Neural-network predictions for real and hypothetical materials (not simulated directly)

We ran ML-r2SCAN+rVV10 on Cs6Ta8SiBi4O31 [Pmn2_1] and found that its hole mass is 5.5 m_e.